# A fitted model's guesses for real and hypothetical materials (not calculations)

When Pd$_4$AuBi [C2/m] is calculated with ML-DFT (r2SCAN), the enthalpy of formation is -0.17 eV/atom.